A fitted model's guesses for known or invented materials (not simulated directly).

Task: estimate the ML-r²SCAN+rVV10 with HSE06 band edges result for C_P in AgP15 (P-1, #2) (remark: further charges may be stable).
Answer: (0/-) thermodynamic transition level above the valence band edge 0.60 eV

Q: What does ML-r²SCAN with HSE06 band edges give for S vacancy in MgZn3S4 (R-3m) (in the growth that favours it most) (remark: further charges may be stable)?
A: The energy of defect formation with the Fermi level at the gap centre is 1.06 eV.

Q: What does ML-r²SCAN+rVV10 with HSE06 band edges give for P63/mmc WS2(0001)/Fd-3m ZnCr2O4(100)?
A: The valence band offset of WS2 with respect to ZnCr2O4 is 2.22 eV.

Q: What does ML-r²SCAN+rVV10 give for Ag5K15Se12 (P-3m1, #164)?
A: The shear modulus G is 9.7 GPa.

Task: estimate the ML-r²SCAN+rVV10 with HSE06 band edges result for monolayer SnSe on Co(10-10) (remark: this method failed a lab check).
Answer: n-type Schottky barrier 0.52 eV

Q: What does ML-r²SCAN with HSE06's shift give for amorphous La49Hf45Zr6 oxide (remark: a learned potential made the glass; this method failed a lab check)?
A: The predicted Tauc bandgap E_g is 5.37 eV.

Task: estimate the ML-r2SCAN result for Ru16Fe8RaBa3O44 (C2/c, #15).
Answer: B_0 178 GPa

Q: What does ML-r2SCAN give for In2Fr3P3 (P63/mmc, #194)?
A: The shear modulus G is 12.1 GPa.

Q: What does ML-r2SCAN give for a crystalline Ta3YN4/amorphous Al2O3 stack, interfacial oxygen 2 nm⁻² (remark: a learned potential made the glass)?
A: The rigid work of separation is 2.44 J/m^2.

Task: estimate the ML-r2SCAN result for Sr2MgMn2Nb6O26 (Amm2).
Answer: predicted energy band gap 0.71 eV

Q: What does ML-r2SCAN give for Ba2CaLa2Sc4Si6 (P4/mbm)?
A: The plasma frequency is 1.40 eV.

Q: What does ML-r²SCAN+rVV10 give for ML SnS2 on a TaS2 electrode?
A: The unrelaxed W_sep is 0.24 J/m^2.

Q: What does ML-HSE06 give for WBi2Se6 (I41/acd, #142)?
A: The predicted energy band gap is 0.15 eV.

Task: estimate the ML-r²SCAN on a learned potential's paths result for Zn migration by the interstitial mechanism in Cs2Zn3Te2S2 (Ima2) (charge: 1, path: the easiest).
Answer: E_m 0.40 eV

Q: What does ML-r²SCAN+rVV10 give for ML PdS2 on an Au(111) electrode?
A: The unrelaxed W_sep is 0.69 J/m^2.

Task: estimate the ML-HSE06 result for Pr3NS3 (Pnma, #62) (remark: 4f levels left out).
Answer: predicted energy band gap 1.97 eV

Task: estimate the ML-r²SCAN+D3 result for Ge37Al11Se23Te29 glass (remark: a learned potential made the glass).
Answer: predicted band gap excluding tail states 1.29 eV

Task: estimate the ML-r2SCAN result for TmLa6Sr2SbO16 (I4mm, #107).
Answer: shear modulus G 56 GPa

Q: What does ML-PBEsol give for the (0001) surface of Zr5CuBi3 (P63/mcm)?
A: The γ_surf is 1.43 J/m^2.

Task: estimate the ML-r²SCAN with hybrid band edges result for the amorphous Al0.9Nd0.1O1.29N0.14/4H-SiC interface (remark: a learned potential made the glass; this method failed a lab check; 4f levels left out).
Answer: conduction-band offset ΔE_c (Al0.9Nd0.1O1.29N0.14 minus 4H-SiC) 0.90 eV

Q: What does ML-r2SCAN give for a solid solution of nitrogen in molybdenum at a temperature of 450 K?
A: The free energy of solute segregation to grain boundaries is -2.22 eV.

Task: estimate the ML model of a dielectric-dependent hybrid + spin-orbit coupling result for SrSnO3/LaScO3 on SrSnO3(001) (remark: this method failed a lab check).
Answer: conduction band offset of LaScO3 with respect to SrSnO3 2.53 eV

Q: What does ML-r²SCAN with HSE06 band edges give for Br_O in palmierite (K2PbS2O8) (remark: further charges may be stable)?
A: The (0/-) thermodynamic transition level above the valence band edge is 3.40 eV.

Q: What does ML-r2SCAN give for InBaSi (P-1, #2)?
A: The B_0 is 39.0 GPa.

Q: What does ML-r2SCAN give for the (110) surface of Nb3Bi (P42/n)?
A: The γ_surf is 1.06 J/m^2.

Q: What does ML-r2SCAN give for a crystalline Co3Mo/amorphous ZrO2 stack (remark: a learned potential made the glass)?
A: The rigid work of separation is 2.37 J/m^2.

Q: What does ML-r2SCAN give for the (110) facet of IrRuGa2 (F-43m, #216)?
A: The work function is 4.90 eV.

Q: What does ML-HSE06 give for F_O in Li2O2 (C2/m, #12) (remark: further charges may be stable)?
A: The (0/-) thermodynamic transition level above the valence band edge is 2.06 eV.

Q: What does an ML model of a dielectric-dependent hybrid + spin-orbit coupling give for the interface of PbSnO3 with SrZr0.25Ti0.75O3 (substrate: La0.5Bi0.5LuO3(001)) (remark: this method failed a lab check)?
A: The valence band offset of PbSnO3 with respect to SrZr0.25Ti0.75O3 is 0.32 eV.

Task: estimate the ML-r²SCAN+rVV10 with HSE06 band edges result for H_i in AuRbS (Pnma, #62) (remark: further charges may be stable).
Answer: (0/-) thermodynamic transition level above the valence band edge 1.79 eV

Q: What does ML-r2SCAN give for 53TiO2-39SiO2-8SrO glass (mol%) (remark: a learned potential made the glass)?
A: The predicted bandgap with tail states is 3.09 eV.

Q: What does ML-HSE06 give for YB3O6 (Pbcn, #60)?
A: The predicted energy band gap is 7.34 eV.